ML estimates for real and hypothetical materials (not simulated directly):

C11H15N3S7 (P-1)
functional: ML-r2SCAN+rVV10
hole mass: 7.0 m_e

Sc31AsO64 (Cm), neutral O-site vacancy (VO), O-rich
functional: ML-r²SCAN
formation energy: 0.22 eV

Pt3In contact to Ge (001)
functional: ML-r²SCAN
interface energy: -0.21 J/m²

a-ZrO2–largely disordered Pt3W interface, with 2 interfacial O atoms per nm²
functional: ML-r²SCAN
remark: a learned potential made the glass; this method failed a lab check
effective work function: 4.80 eV

CeTiGeSi6O(01-18) slab (R-3m)
functional: ML-r²SCAN
work function: 4.24 eV

Zr4Cu4BS12 (P-4)
functional: ML-r²SCAN
plasma frequency: 1.28 eV

Zn19Th19VN40 (Cm)
functional: ML-r²SCAN
estimated band gap: 1.50 eV

a-HfSiO4–crystalline CrNb interface
functional: ML-r²SCAN
remark: a learned potential made the glass
unrelaxed work of separation: 2.36 J/m²

Li4Al4Ti2Ta4WO25 (P1)
functional: ML-r²SCAN
electronic permittivity: 4.46

melt-quenched amorphous N49H32Sn19 (mass density 2.261 g cm⁻³)
functional: ML-r2SCAN+rVV10
remark: a learned potential made the glass
formation energy: -0.14 eV/atom

Ti2NbRe(311) slab (Fm-3m)
functional: ML-r²SCAN
work function: 3.65 eV

MgSe2 (Pa-3), N on Se's site
functional: ML-HSE
remark: further charges may be stable
transition level above valence band (0/-1): 0.54 eV